orthorhombic dysprosium(III) selenide (Pnma) features an ML-estimated forbidden gap of 1.84 eV.

The accepted ML-estimated band-gap energy of tetragonal AgGa₀.₇₅Al₀.₂₅Se₂ (I-42d) is 2.11 eV.